According to ML-DFT-r2SCAN, Ba4ZrAl6O15 (#146) (remark: without LO-TO splitting) has a top zone-centre optical mode of 910 cm^-1.
According to ML-DFT-r2SCAN, Ca6AgAu2 (Immm) (remark: without LO-TO splitting) has a top zone-centre optical mode of 195 cm^-1.
At the ML-r2SCAN+U level, Fr3CsMn4C12O12 (P4/mmm) (remark: without LO-TO splitting) shows a top zone-centre optical mode of 2104 cm^-1.
At the ML-DFT-r2SCAN level, Er3V3Ni2O14 (#88) (remark: without LO-TO splitting) shows a top zone-centre optical mode of 859 cm^-1.
At the ML-DFT-r2SCAN level, Sc6UO12 (#148) (remark: without LO-TO splitting) shows a top zone-centre optical mode of 769 cm^-1.
According to ML-r2SCAN+rVV10, Be2In2O5 (#2) (remark: without LO-TO splitting) has a top zone-centre optical mode of 927 cm^-1.
At the ML-DFT-r2SCAN level, MgTe2 (Pnnm) (remark: without LO-TO splitting) shows a top zone-centre optical mode of 233 cm^-1.
According to ML-r2SCAN+rVV10, ZnGa2SSe3 (#1) (remark: without LO-TO splitting) has a top zone-centre optical mode of 327 cm^-1.
At the ML-r2SCAN+rVV10 level, AuGaTe2 (Ibam) (remark: without LO-TO splitting) shows a top zone-centre optical mode of 239 cm^-1.
According to ML-r2SCAN+U, cubic Rb2KCrF6 (remark: without LO-TO splitting) has a top zone-centre optical mode of 570 cm^-1.
According to ML-r2SCAN+U, K2Cu(SO4)2·2H2O (P-1) (remark: without LO-TO splitting) has a top zone-centre optical mode of 3702 cm^-1.
At the ML-r2SCAN+rVV10 level, Ba5La6TeS13 (#59) (remark: without LO-TO splitting) shows a top zone-centre optical mode of 298 cm^-1.
At the ML-PBEsol+U level, MgTi2ZnBi2P6O24 (#62) (remark: without LO-TO splitting) shows a top zone-centre optical mode of 1234 cm^-1.
At the ML-HSEsol level, ordered Mg0.8Zn0.2Te (#156) (remark: without LO-TO splitting) shows a top zone-centre optical mode of 302 cm^-1.
According to ML-DFT-r2SCAN, SrHfSi2O7 (#6) (remark: without LO-TO splitting) has a top zone-centre optical mode of 1091 cm^-1.
According to ML-r2SCANh, SrZn3O4 (P3m1) (remark: without LO-TO splitting) has a top zone-centre optical mode of 599 cm^-1.
At the ML-r2SCAN+rVV10 level, Hg2SnGeP4 (#82) (remark: without LO-TO splitting) shows a top zone-centre optical mode of 375 cm^-1.
According to ML-DFT-r2SCAN, CaSiPuO6 (#163) (remark: without LO-TO splitting) has a top zone-centre optical mode of 798 cm^-1.
According to ML-r2SCANh, Hf(TeO3)2 (#4) (remark: without LO-TO splitting) has a top zone-centre optical mode of 868 cm^-1.
According to ML-DFT-r2SCAN, Ba2ZnUO6 (#6) (remark: without LO-TO splitting) has a top zone-centre optical mode of 735 cm^-1.
According to ML-r2SCAN+rVV10, LuCuSe2 (#62) (remark: without LO-TO splitting) has a top zone-centre optical mode of 231 cm^-1.
According to ML-DFT-r2SCAN, Ca4La2Sn6O21 (#62) (remark: without LO-TO splitting) has a top zone-centre optical mode of 778 cm^-1.
At the ML-DFT-r2SCAN level, Sc4Sn2C (#139) (remark: without LO-TO splitting) shows a top zone-centre optical mode of 518 cm^-1.
According to ML-DFT-r2SCAN, NaAlS2O8 (C2/c) (remark: without LO-TO splitting) has a top zone-centre optical mode of 1301 cm^-1.